Values estimated by a neural network for real and hypothetical materials (not calculations).

[an ML model of the study of adsorption in HSE06+D4 (starting from r2SCAN's structures)] GdCu2Sn2 [P4/nmm], (112) surface: OH adsorption energy (HSE06+D4) = -1.32 eV
[ML-RPBE] TaBe12FeRuPtAu [C2/c], (110) surface: DFT-RPBE adsorption energy E_ads of C = 1.89 eV
[ML-RPBE] Ti3WC4(010) [Cmmm]: DFT-RPBE adsorption energy E_ads of O = 0.38 eV
[an ML model of the study of adsorption in HSE06 (starting from r2SCAN's structures)] CaSc2Ni2Ge3 [Cmcm], (101) surface: CO adsorption energy (HSE06) = -1.87 eV
[ML-RPBE] BaRhPdInNi(112) [P4/nmm]: CO adsorption energy using the revised PBE functional of Hammer, Hansen and Nørskov = -2.12 eV
[an ML model of the study of adsorption in HSE06 (starting from r2SCAN's structures)] Ti6C5(021) [C2/m]: hybrid-DFT (HSE06) adsorption energy for *H = -1.24 eV
[an ML model of the study of adsorption in HSE06+D4 (starting from r2SCAN+rVV10's structures)] MgNiIrIn(331) [F-43m]: CO adsorption energy (HSE06+D4) = -2.45 eV
[ML-r2SCAN meta-GGA] Hg(111) [Fm-3m]: r2SCAN-calculated adsorption energy E_ads for CO = -0.04 eV
[ML-r2SCAN meta-GGA] Ag3Sb2Pt3(100) [P1]: r2SCAN-calculated adsorption energy E_ads for CH3 = 0.74 eV
[an ML model of the study of adsorption in HSE06 (starting from r2SCAN's structures)] N3Co8(113) [C2/m]: CO adsorption energy (HSE06) = -1.85 eV
[an ML model of the study of adsorption in HSE06 (starting from r2SCAN+rVV10's structures)] OsRh2(001) [Cmcm]: hybrid-DFT (HSE06) adsorption energy for *S = -2.42 eV
[ML-r2SCAN meta-GGA] Zr3O2(001) [I4/mmm]: energy of fluorine adsorption with the regularized-restored SCAN (r²SCAN) functional = -2.13 eV